Surrogate-model predictions

formula  functional  remark  work of separation [J/m²]
Fm-3m HfN(100) on P-3m1 TiTe2(0001)  estimated r2SCAN+rVV10  -  1.5
Ba(110) on a layered boron nitride-structured BN(0001) substrate  estimated r2SCAN+rVV10  this method failed its lab check  0.2
cubic Fe(110) on a hexagonal CaIn<sub>2</sub>P<sub>2</sub>(10-10) substrate  estimated r2SCAN+rVV10  this method failed a lab check: work of separation  1.91
α-Ti<sub>3</sub>AlC<sub>2</sub>(0001) on a bcc Na(111) substrate  estimated r2SCAN+rVV10  -  1.2
rhombohedral Bi(0001) on a L12 VIr<sub>3</sub>(111) substrate  estimated r2SCAN+rVV10  -  1.62
fluorite-type PrH<sub>2</sub>(110) on a rhombohedral LaCuO<sub>3</sub>(10-14) substrate  estimated r2SCAN+rVV10  -  4.48
α-Pt<sub>2</sub>Si(100) on a ZrSi2-type HfGe<sub>2</sub>(010) substrate  estimated r2SCAN+rVV10  -  2.88
La(111) on a V<sub>2</sub>C(110) substrate  estimated r2SCAN+rVV10  this method has passed no lab check, and failed one on pairs that react  3
Fm-3m GeTe(100) on Fm-3m HfO2(111)  estimated r2SCAN+rVV10  -  0.46
hexagonal Ru(10-10) on a tetragonal K<sub>2</sub>PdCl<sub>4</sub>(201) substrate  estimated r2SCAN+rVV10  this method failed a lab check: work of separation  0.78
hexagonal Nb<sub>4</sub>AlC<sub>3</sub>(0001) on a cubic ZrIr<sub>3</sub>(100) substrate  estimated r2SCAN+rVV10  -  6.33
rhombohedral PdCoO<sub>2</sub>(01-12) on a monoclinic Nb<sub>6</sub>C<sub>5</sub>(11-1) substrate  estimated r2SCAN+rVV10  -  2.95
Ag(001) on an Al-terminated Ta<sub>2</sub>AlC(0001) substrate  estimated r2SCAN+rVV10  this method has passed no lab check, and failed one on pairs that react  2.68
orthorhombic Zr<sub>2</sub>Se(100) on a cubic NiMnSb(111) substrate  estimated r2SCAN+rVV10  -  2.14
Fm-3m LuN(100) on Pnma CaTiO3(010)  estimated r2SCAN+rVV10  -  1.46
cubic BaZrO<sub>3</sub>(100) on an orthorhombic Pb<sub>2</sub>OClF(010) substrate  estimated r2SCAN+rVV10  -  0.48
monoclinic TaSe<sub>3</sub>(001) on an orthorhombic BaZnF<sub>4</sub>(010) substrate  estimated r2SCAN+rVV10  this method failed a lab check: work of separation  0.24
Cmcm YSi(010) on P-6m2 TaN(10-10)  estimated r2SCAN+rVV10  -  2.23
orthorhombic TaVO<sub>5</sub>(100) on an orthorhombic Cs<sub>2</sub>Se<sub>3</sub>(110) substrate  estimated r2SCAN+rVV10  -  0.35
tetragonal ZrH<sub>2</sub>(101) on a SiO<sub>2</sub>(110) (I-42d) substrate  estimated r2SCAN+rVV10  this method failed a lab check: work of separation  1.39
cubic ScPt<sub>3</sub>(100) on an orthorhombic Sr<sub>3</sub>P<sub>4</sub>(100) substrate  estimated r2SCAN+rVV10  this method failed a lab check: work of separation  3.43
orthorhombic AlGaN<sub>2</sub>(010) [wurtzite (10-10)] on a tetragonal CsN<sub>3</sub>(110) substrate  estimated r2SCAN+rVV10  -  0.21
rhombohedral Bi(0001) on a hexagonal TaSi<sub>2</sub>(10-10) substrate  estimated r2SCAN+rVV10  -  1.13
hexagonal AuSn(0001) on a δ-Ni<sub>2</sub>Si(101) substrate  estimated r2SCAN+rVV10  -  2.4
orthorhombic NiSi(111) on a monoclinic HfSe<sub>3</sub>(001) substrate  estimated r2SCAN+rVV10  this method failed a lab check: work of separation  1.14
cubic Mo<sub>3</sub>Si(100) on an orthorhombic CaSO<sub>4</sub>(010) substrate  estimated r2SCAN+rVV10  this method failed a lab check: work of separation  0.68
fcc Ag(110) on a rock-salt LiF(100) substrate  estimated r2SCAN+rVV10  this method failed a lab check: work of separation  0.41
monoclinic TaSb<sub>2</sub>(10-1) on a tetragonal RbN<sub>3</sub>(100) substrate  estimated r2SCAN+rVV10  this method failed a lab check: work of separation  0.25
cubic Fe<sub>4</sub>N(110) on a δ-Ni<sub>2</sub>Si(100) substrate  estimated r2SCAN+rVV10  -  4.82
cubic LuNiSb(110) on a monoclinic As<sub>2</sub>Se<sub>3</sub>(010) substrate  estimated r2SCAN+rVV10  -  1.29
Ce(111) on a PtSi(011) substrate  estimated r2SCAN+rVV10  this method has passed no lab check, and failed one on pairs that react  3.34
Ca(111) on a ZnO(10−10) substrate  estimated r2SCAN+rVV10  this method failed a lab check: a work of adhesion's change between two substrates  1.77